1. Ag2GaAlSe4 (space group I-4): ML-r²SCAN+rVV10 and r²SCAN mean longitudinal optical phonon energy 29.4 meV
2. triclinic CaGe$_2$O$_5$: ML-r2SCAN meta-GGA mean longitudinal optical phonon energy 69.9 meV
3. Bi$_{14}$V$_2$Nd$_7$Rb$_4$I$_7$O$_{35}$ (space group No. 2): ML-r2SCAN meta-GGA mean longitudinal optical phonon energy 35.1 meV
4. KLaZnTe$_3$ (potassium lanthanum zinc telluride) (space group No. 63): ML-r²SCAN+rVV10 and r²SCAN mean longitudinal optical phonon energy 18.4 meV
5. Al$_3$AsS$_3$ (space group No. 7): ML-r²SCAN+rVV10 and r²SCAN mean longitudinal optical phonon energy 50.6 meV
6. KSb$_3$O$_4$Cl$_2$ (space group No. 38): ML-r2SCAN meta-GGA mean longitudinal optical phonon energy 36.4 meV
7. TbH$_3$ (terbium hydride) (space group No. 14): ML-r2SCAN meta-GGA mean longitudinal optical phonon energy 90.7 meV
8. YLuO3 (space group R-3): ML-r2SCAN meta-GGA mean longitudinal optical phonon energy 72.5 meV